Surrogate-model predictions for materials that may not exist (not calculations):

La3Al5O12 garnet, lanthanum diffusion via vacancies, ion charge: 3, path: the easiest | ML-HSE06 on a learned potential's paths | migration barrier 2.67 eV
Ni-Hf-Pt compound Ni2HfPt [Fm-3m], interstitial nickel diffusion, path: the easiest | ML-r2SCAN on a learned potential's paths | migration barrier 0.39 eV
PbSnO3 (lead metastannate) [Pbam], lead diffusion via vacancies, ion charge: 2, path: the easiest | ML-HSE06 on a learned potential's paths | migration barrier 2.47 eV
KAgTeS3 [P21/c], sulfur diffusion via vacancies, ion charge: -2, path: the easiest | ML-HSE06 on a learned potential's paths | migration barrier 0.68 eV
ZrCO4 [C2], carbon diffusion via vacancies, ion charge: 3, path: the easiest | ML-r2SCAN on a learned potential's paths | migration barrier 2.11 eV
LaVO4 (lanthanum orthovanadate) [I41/amd], lanthanum diffusion via vacancies, ion charge: 3, path: the easiest | ML-r2SCAN on a learned potential's paths | migration barrier 1.99 eV
Zn2GeO4 [P4322], Zn migration by the vacancy mechanism, charge: 2, path: the easiest | ML-HSE06 on a learned potential's paths | migration barrier 0.24 eV
MgSe (magnesium selenide) [P63mc], magnesium diffusion via vacancies, ion charge: 2, path: the easiest | ML-r2SCAN on a learned potential's paths | migration barrier 0.75 eV